Calculated results with some random noise added

compound	symmetry	system	method	remark	result
wurtzite AlN	P63mc	O_N-N_i complex	approximate HSE06	-	energy gain upon O_N(+1) + N_i(-1) → O_N–N_i(0) 1.02 eV
h-BN	-	nearest-neighbor pair of a H_i interstitial and a C_N substitution	approximate HSE06	C_N–H_i(-2) is lower with its parts further apart	binding energy (positive if they attract) (C_N(-1) + H_i(-1) → C_N–H_i(-2)) -0.6 eV
4H-SiC	P63mc	substitutional Be on the Si site directly beside a single H interstitial	approximate HSE06	-	association energy for Be_Si(-1) + H_i(+1) → Be_Si–H_i(0) 1.7 eV